Within ML-PBEsol, trigonal TeSn$_{2}$Bi$_{2}$As$_{4}$ (P$\bar{3}$m1) is found to have a bulk elastic modulus of 50 GPa.
Within ML-r2SCAN with HSE06 band edges, an Au$_{2}$Ga contact to Si (110) (remark: this method failed a lab check) is found to have an n-SBH of 0.8 eV.
Within ML-r2SCAN+rVV10, the (100) surface of LaSi2 (C2/m) is found to have an E$_{vac}$ − E$_{F}$ of 3.7 eV.
Within ML-r2SCAN+rVV10 with HSE06 band edges, a perovskite LaLuO$_{3}$ (001)/rhombohedral MgTiO$_{3}$ (10$\bar{1}$4) stack, fit 2 is found to have an E$_{v}$(LaLuO$_{3}$) - E$_{v}$(MgTiO$_{3}$) of 1.0 eV.